Surrogate-model predictions

quartz (silica) [P3_221, No. 154], Sb-O pair (Sb(Si)–O(i)) by surrogate HSE => E_b ((Sb(Si)-O(i))^0 formed from Sb(Si)^+ + O(i)^-, energy released on pairing) 2.18 eV